{"formula": "YMo2N3", "sg": "P2/m", "xc": "ML-DFT-r2SCAN", "ωp [eV]": 2.9}
{"formula": "Cd3SiGe2Sb3P3", "sg": "Pm", "xc": "ML-r2SCAN+rVV10", "ωp [eV]": 1.0}
{"formula": "La2Pd4AuSb3", "sg": "P-4m2", "xc": "ML-DFT-r2SCAN", "ωp [eV]": 3.7}
{"formula": "Gd2Zr4Ir3N3", "sg": "R-3m, No. 166", "xc": "ML-DFT-r2SCAN", "ωp [eV]": 3.4}